A (100)-oriented surface of Ni$_{2}$Ca(AlO$_{3}$)$_{2}$ (space group P1) was studied in ML-r2SCAN, where its occupied surface-state level above the bulk VBM equals 0.270 eV. Within ML-r²SCAN+U, the (110) surface of AlSeSbO6 (space group P42nm) is found to have an occupied surface-state level above the bulk VBM of 0.521 eV. A (122)-oriented surface of CaScO(AsO$_{4}$) (space group P$\bar{1}$) was studied in ML-r2SCAN, where its occupied surface-state level above the bulk VBM equals 0.77 eV. Within ML-r²SCAN+rVV10, the (100) surface of Ba3ScP3 (space group P21/c) is found to have an occupied surface-state level above the bulk VBM of 0.142 eV.